Surrogate-model predictions

{"compound": "monoclinic ZrO2", "system": "O substituting for Zr with the Ta-on-Zr substitution as its nearest neighbour", "method": "ML-predicted HSE06", "energy lowering upon pairing, O_Zr(-1) + Ta_Zr(+1) → O_Zr–Ta_Zr(0) [eV]": 0.49}
{"compound": "HfO2", "space_group": "Pca21", "system": "nearest-neighbor pair of a silicon atom occupying a hafnium site and substitutional selenium on the oxygen sublattice", "method": "ML-HSE06", "remark": "shallow levels aren't counted", "+6/+4 transition level relative to the CBM (downward) [eV]": 5.31}